- Hg2BiB7Sb2O19 (space group P2/c): ML-HSE06 birefringence 0.093
- magnesium selenide (space group P63/mmc, No. 194): ML-HSEsol, of the electrons alone, at long wavelengths birefringence 0.012
- Na4Ce3YS8 (space group R-3m, No. 166): ML-r2SCAN+rVV10 shifted to the HSE06 gap efficiency of an ideal solar cell 0.5 μm thick by direct absorption 4.7 %
- o-trizirconium tetranitride, titanium replacing zirconium: ML-r2SCAN, against HSE06's band edges defect's deepest level, from the nearer band edge 0.298 eV
- Rb2MnHoS4 (space group Fddd, No. 70): ML-r2SCAN+rVV10 shifted to the HSE06 gap refractive index at long wavelengths 2.29
- KNaPu2F12 (space group Cc, No. 9): ML-r2SCAN mean phonon frequency 242 cm-1
- Rb2PbCeSe4 (space group P2/m): ML-r2SCAN+rVV10 electron density of states mass 25.3 m_e
- Ce2S2IBr (space group Imm2, No. 44): ML-r2SCAN+rVV10 estimated least direct gap 0.83 eV
- Ba2Pd3AgB4 (space group P-4m2, No. 115): ML-r2SCAN reflectance (550 nm) 43.9 %
- CuAsSe (space group C2/m, No. 12): ML-r2SCAN interband ε2 (1.25 eV) 8.7
- hexagonal ZnO(10-10)/tetragonal CuGaSe2(101) interface: ML-r2SCAN+rVV10 with HSE06 band edges conduction offset (film less substrate) -0.46 eV
- Ta2Co2Rh (space group P4/mbm): ML-r2SCAN permittivity at 633 nm (ε1) 9.4
- C4H14ClErO9 (space group C2/c, No. 15): ML-r2SCAN elastic constant (C44) 14.9 GPa
- Ag2ScLaTe4 (space group I-4): ML-r2SCAN+rVV10 shifted to the HSE06 gap estimated onset above band gap 0.308 eV
- SrCa(CO3)2 (space group P1, No. 1): ML-r2SCAN with spin–orbit coupling valence spin splitting 0.00 meV
- SrP (space group P-62m, No. 189), temperature: 300 K: ML-r2SCAN lattice thermal conductivity in 100 nm grains 3.31 W/(m K)